Neural-network predictions for possibly hypothetical materials (not calculations).

CsHf4O7N (Cm, no. 8), N–Cs antisite pair, charge: 0 by ML-DFT (r2SCAN) → formation energy of a close antisite pair 6.43 eV
YFe2As2 (I4/mmm, no. 139), As–Fe antisite pair, charge: 0 by ML-DFT (r2SCAN) → formation energy of a close antisite pair 3.07 eV